Machine-learning estimates, not calculations

monoclinic HfO2, nearest-neighbor pair of interstitial copper and a V_O vacancy by ML-estimated HSE06 => complex binding energy for total charge -1 1.49 eV